# Approximate values from a learned model for known or invented materials

## amorphous Ge21Te79
an ML model of a learned potential results
density: 5.38 g/cm³

## amorphous Si78Mg22 oxynitride with 34% N
an ML model of a learned potential results
density: 2.66 g/cm³

## amorphous Ge0.3As0.16Te0.23Se0.31
an ML model of a learned potential results
density: 4.71 g/cm³

## amorphous As95Ta5 oxynitride with 20% N
an ML model of a learned potential results
density: 4.17 g/cm³

## amorphous Al50As34Sc16 oxide
an ML model of a learned potential results
density: 3.41 g/cm³

## amorphous Ge47Sb14As9Se30
an ML model of a learned potential results
density: 4.96 g/cm³

## amorphous Sr70Ge30 oxynitride with 23% N
an ML model of a learned potential results
density: 4.32 g/cm³

## amorphous aluminum lanthanum scandium oxynitride (La/(Al+La+Sc) = 0.37, Sc/(Al+La+Sc) = 0.04, N/(N+O) = 0.37)
an ML model of a learned potential results
density: 4.57 g/cm³

## amorphous As0.09Sb0.06Se0.47S0.38
an ML model of a learned potential results
density: 3.54 g/cm³

## amorphous Ge0.21As0.42Se0.05S0.32
an ML model of a learned potential results
density: 3.74 g/cm³

## amorphous titanium silicon lanthanum oxynitride (Si/(Ti+Si+La) = 0.44, La/(Ti+Si+La) = 0.11, N/(N+O) = 0.32)
an ML model of a learned potential results
density: 3.91 g/cm³

## amorphous Si79Y21 oxynitride with 34% N
an ML model of a learned potential results
density: 3.21 g/cm³

## amorphous Si27As12Se61
an ML model of a learned potential results
density: 3.25 g/cm³

## amorphous Al47Ta42Ge11 oxide
an ML model of a learned potential results
density: 5.11 g/cm³

## amorphous S58Sr42 oxynitride with 37% N
an ML model of a learned potential results
density: 3.88 g/cm³

## amorphous Ge37Sb17Se29Te17
an ML model of a learned potential results
density: 5.15 g/cm³

## amorphous tantalum aluminum oxynitride (Al/(Ta+Al) = 0.49, N/(N+O) = 0.2)
an ML model of a learned potential results
density: 5.83 g/cm³

## amorphous Mg0.61Si0.19Al0.11Ta0.09O1.38
an ML model of a learned potential results
density: 3.59 g/cm³

## amorphous Si0.21As0.41Sb0.14S0.24
an ML model of a learned potential results
density: 3.63 g/cm³

## amorphous Sb62Y29Sc9 oxide
an ML model of a learned potential results
density: 4.67 g/cm³

## amorphous Al19As9S72
an ML model of a learned potential results
density: 2.29 g/cm³

## amorphous Si68Al25Ti7 oxynitride with 17% N
an ML model of a learned potential results
density: 2.54 g/cm³

## amorphous Ge27Ga15Se48Te10
an ML model of a learned potential results
density: 4.71 g/cm³

## amorphous silicon tantalum yttrium oxynitride (Ta/(Si+Ta+Y) = 0.34, Y/(Si+Ta+Y) = 0.21, N/(N+O) = 0.4)
an ML model of a learned potential results
density: 5.40 g/cm³